However they are worded, all statements below give machine-learned estimates of the named method's results, not calculations or measurements. Some random noise has been added.

What does estimated r2SCAN give for the interfacial work of separation of the Ti(0001)/ScN(001) (rock salt structure) stack with 8.9 atoms/nm² of Mn between the layers (remark: not checked against measurements)? 2.94 J/m².
Estimated r2SCAN | Cu(111) on MoSi-ended A15-type Mo3Si(001) with 1.2e15 N atoms per square centimetre trapped beneath the film (remark: not checked against measurements) | interfacial work of separation (both surfaces relaxed, impurity retained by the one that binds it more strongly) | about 1.70 J/m2
At the estimated r2SCAN+rVV10 level, the relaxed separation energy per unit area for Ta-ended Ta2N(10-11) (ε-Fe2N structure) covered first with H at 1 monolayer coverage and then with Au(111) (remark: this method has passed no lab check, and failed one on pairs that react) is 1.2 J/m².
The relaxed film-substrate work of separation obtained with estimated r2SCAN for the Ag(001)-on-TiC(001) (rock salt structure) interface carrying 2.7 Cr atoms per square nanometre (remark: not checked against measurements) is 1.4 J/m2.
The estimated r2SCAN+rVV10 value of the relaxed separation energy per unit area for the interface between Au(111) and rock salt-type KCl(001) containing 2.6 H atoms per square nanometre (remark: this method failed a lab check: a work of adhesion's change between two substrates) is 0.47 J/m2.
If estimated r2SCAN+rVV10 is used for the Pt(111)/Li2SiO3(100) (lithium metasilicate structure) boundary decorated with 3.0e14 S atoms per square centimetre (remark: this method failed a lab check: a work of adhesion's change between two substrates), the resulting work of separation is 0.46 J/m2.
The relaxed adhesion energy (work per area to split the interface, minimized over which surface keeps the impurity) obtained with estimated r2SCAN+rVV10 for an interface holding Si at a coverage of 1/3 ML between Sn(100) and KCl(001) (rock salt structure) (remark: this method failed a lab check: a work of adhesion's change between two substrates) is 0.55 J/m2.
The relaxed work of separation (cost per unit area of detaching the film, with the impurity on the more favourable face) for a layer of Cu(111) on a substrate of corundum-type In2O3(0001) with 1/4 ML of P sandwiched between them (remark: not checked against measurements), according to estimated r2SCAN, is 1.25 J/m2.
The work of separation obtained with estimated r2SCAN+rVV10 for the CuAu(101)/YB6(111) (calcium hexaboride structure) interface after the addition of a sheet density of 1.2e15 Cr atoms per cm² (remark: this method has passed no lab check, and failed one on pairs that react) is about 3.4 J/m2.
Using estimated r2SCAN, we find that the work of separation after relaxation for the Cr(110)/Zr-ended orthorhombic perovskite-type SrZrO3(101) stack with 6.0 atoms/nm² of S between the layers (remark: not checked against measurements) is 0.5 J/m².
System: TaN(11-20) (ε-TaN structure) covered first with 4.6 atoms/nm² of P and then with Al(111) (remark: not checked against measurements); functional: estimated r2SCAN; relaxed work of adhesion: 1.11 J/m².
With the estimated r2SCAN+rVV10 functional, the work of adhesion (energy per area to part the interface into relaxed surfaces, leaving the impurity where the energy is lower) for Sn(100) deposited over O impurities at 1.1e15 cm⁻² on baddeleyite-type HfO2(001) (remark: this method failed a lab check: a work of adhesion's change between two substrates) works out to 1.3 J/m².
For a system consisting of Sn(100) on B-ended ScB2(11-21) (aluminium diboride structure) with 3.8 atoms/nm² of O between them (remark: this method has passed no lab check, and failed one on pairs that react), the estimated r2SCAN+rVV10 relaxed work of adhesion is 1.4 J/m².
The estimated r2SCAN number for the impurity-modified work of separation of the Sn(100)/rock salt-type VN(001) interface after the addition of an amount of Cr equivalent to 1.12 ML (remark: not checked against measurements) is 3.2 J/m2.
For reference, the estimated r2SCAN relaxed film-substrate work of separation for the Ir(111)/M′-fergusonite-type YTaO4(010) interface with 7.5 atoms of Al per square nanometre (remark: not checked against measurements) is about 1.2 J/m2.
Estimated r2SCAN+rVV10 | Au(111) in contact with rock salt-type VC(001) across an interface containing C at 8.2 atoms per nm² (remark: this method has passed no lab check, and failed one on pairs that react) | work of separation (relaxed separated slabs minus the joined interface, per unit area, with the impurity on its preferred side) | 0.7 J/m²
Next is a layer of Pt(111) on a substrate of rhenium trioxide-type ReO3(110) with O at a dose of 6.3e14 cm^-2 sandwiched between them (remark: this method has passed no lab check, and failed one on pairs that react), where estimated r2SCAN+rVV10 puts the relaxed work of separation (impurity left on the energetically preferred surface) at about 0.5 J/m2.
Estimated r2SCAN predicts the film-substrate work of separation (including relaxation, with the impurity remaining on the surface where it is more stable) for Ba(110) in contact with LaB6(111) (calcium hexaboride structure) across an interface containing 4.0 atoms of F per square nanometre (remark: not checked against measurements) to be about 1.1 J/m².
